Compound  Symmetry  System  Theory  Surface formation energy [J m-2]
TaO5  Pnma  (201) surface  ML-r²SCAN  0.3
Ge10 Nb12 Pt6 Sn5(110) slab  I4/m  -  ML-r²SCAN  1.4
Mg2Sn3Pd3O12  Pnna  (010) surface  ML-r2SCAN+rVV10  1.6
Mg2Ge3O8  C2/m  (100) surface  ML-r2SCAN+U  0.9
La13As11O24Se12  Amm2  (100) surface  ML-r²SCAN  0.6
B6 Pd6 Sn3 Y4 Zr8(11-20) slab  P6<sub>3</sub>mc  -  ML-PBEsol  1.9
Fe5 Nb3 Zn10(131) slab  Cmmm  -  ML-r²SCAN  1.7
SrSn2O5  Pbam  (100) surface  ML-r²SCAN  1.1
Hf2 O6 Ti1(110) slab  P4<sub>2</sub>/mnm  -  ML-r2SCAN+rVV10  1.3
MnO  P42/mmc  (101) surface  ML-r²SCAN  0.9
Pd1 Sr6 Zn5(131) slab  Cmmm  -  ML-r²SCAN  0.6
VCoAs  Pnma  (101) surface  ML-r²SCAN  1.8
Ge2 Mg9 S3 Te3(011) slab  P1  -  ML-r2SCAN+rVV10  0.6
B2 Mn1 Re2(01-12) slab  P-3m1  -  ML-r²SCAN  2.9
Hg1 Pd1 Sc4(111) slab  I4mm  -  ML-PBEsol  1.3
Y3Pd2Cu  Pnma  (102) surface  ML-r²SCAN  1.2